A fitted model's guesses for materials that may not exist:

ZnCuSb(110) (space group F4̄3m, #216) | ML-DFT-r2SCAN | surface energy σ: 0.62 J/m^2
Ni24Sn7BiIr16 (space group Pm-3m), (110) surface | ML-r2SCAN+rVV10 | surface energy σ: 2.25 J/m^2
K3La2ScTe6 (space group C2/m), (20-1) surface | ML-r2SCAN+rVV10 | surface energy σ: 0.43 J/m^2
Mg₁₂Zn₄Po₁₅Se(112̄0) (space group R3m, #160) | ML-DFT-r2SCAN | surface energy σ: 0.31 J/m^2
Cu8Ag (space group I4/mmm), (103) surface | ML-DFT-r2SCAN | surface energy σ: 1.57 J/m^2
Hf₃Co₂Pd₅Ag₁₀(001) (space group P4/mmm, #123) | ML-DFT-r2SCAN | surface energy σ: 1.06 J/m^2
Rb₂Te₅(210) (space group P2₁2₁2₁, #19) | ML-r2SCAN+rVV10 | surface energy σ: 0.27 J/m^2
Hf2NbGa (space group P4/mmm), (110) surface | ML-DFT-r2SCAN | surface energy σ: 1.94 J/m^2